A fitted model's guesses

When SnSb2I2 [P-3m1] is calculated with ML-HSE06, the bandgap calculated with spin–orbit coupling (SOC) is 0.54 eV.
We ran ML-HSE06 on Hg4CdAs2Cl4 [R-3] and found that its bandgap calculated with spin–orbit coupling (SOC) is 2.38 eV.
We ran ML-r2SCAN+rVV10 on KAuSe3 [C2/c] and found that its bandgap calculated with spin–orbit coupling (SOC) is 1.16 eV.
We ran ML-r²SCAN on TaIn8Sn2 [C2/m] and found that its bandgap calculated with spin–orbit coupling (SOC) is 0.00 eV.
We ran ML-HSE06 on LiCu3AlSbO6 [P-6c2] and found that its bandgap calculated with spin–orbit coupling (SOC) is 2.45 eV.
When YHf3As4 [I4/mmm] is calculated with ML-r²SCAN, the bandgap calculated with spin–orbit coupling (SOC) is 0.00 eV.
We ran ML-r²SCAN on KSr4(BO3)3 [Ama2] and found that its bandgap calculated with spin–orbit coupling (SOC) is 5.13 eV.
When Na4Cu2HfSnO8 [P-1] is calculated with ML-r2SCAN+U, the bandgap calculated with spin–orbit coupling (SOC) is 2.06 eV.
When AgInTeS [R3m] is calculated with ML-r2SCAN+rVV10, the bandgap calculated with spin–orbit coupling (SOC) is 0.00 eV.
When Cs2ScTl5ZnSe11 [P4nc] is calculated with ML-HSE06, the bandgap calculated with spin–orbit coupling (SOC) is 1.12 eV.
When Zr2O(VO4)2 [C2/m] is calculated with ML-HSE06, the bandgap calculated with spin–orbit coupling (SOC) is 4.19 eV.
We ran ML-HSE06 on C6H14N8CoO2 [P21/c] and found that its bandgap calculated with spin–orbit coupling (SOC) is 3.87 eV.
We ran ML-r2SCAN+rVV10 on InIrI6 [P-3m1] and found that its bandgap calculated with spin–orbit coupling (SOC) is 1.42 eV.
We ran ML-r²SCAN on NiMoPtAu [P4mm] and found that its bandgap calculated with spin–orbit coupling (SOC) is 0.00 eV.
When Ni4AuIn [F-43m] is calculated with ML-r²SCAN, the bandgap calculated with spin–orbit coupling (SOC) is 0.00 eV.
We ran ML-HSE06 on C2H4CuN8O2 [P-1] and found that its bandgap calculated with spin–orbit coupling (SOC) is 3.80 eV.